Surrogate-model predictions:

crystalline OsRh/SiO2 interface by ML-r2SCAN (remark: a learned potential made the glass) → unrelaxed work of adhesion 0.58 J m⁻²